ZnSnAs (Cm) | ML-r²SCAN+rVV10 | mean interband ε2 from 800 to 2500 nm: 7.6
Au5V4Sn (P4/mmm) | ML-r2SCAN | mean interband ε2 from 800 to 2500 nm: 39.8
Sc₂NiGa (P4/mmm) | ML-r2SCAN | mean interband ε2 from 800 to 2500 nm: 24.6
La₄CuPt (P3̄1m) | ML-r2SCAN | mean interband ε2 from 800 to 2500 nm: 44.2